Compound	Space group	Case	Method	E_form [eV]
ordered SrSe0.75S0.25	P2/c	neutral Se-site vacancy, Se-rich conditions	ML-r2SCAN+rVV10	5.27
TiPoO4	Pnna	neutral Po-site vacancy, Po-rich conditions	ML-r2SCAN+rVV10	6.10
Y4PtSe3	Cmmm	neutral Y vacancy, Y-rich	ML-r2SCAN+rVV10	2.48
Fe(SO4)2	P1	neutral O-site vacancy, O-rich conditions	ML-r2SCAN+rVV10	0.88
Dy2Ni12P7	P-6	neutral Dy-site vacancy, Dy-rich conditions	ML-DFT-r2SCAN	3.71
SrScCu2	P4/mmm	neutral Cu vacancy, Cu-rich	ML-DFT-r2SCAN	0.65
LiB2CN	Pnma	neutral N vacancy, N-rich	ML-DFT-r2SCAN	6.55
Ta3Au	Fm-3m	neutral Ta-site vacancy, Ta-rich conditions	ML-DFT-r2SCAN	1.70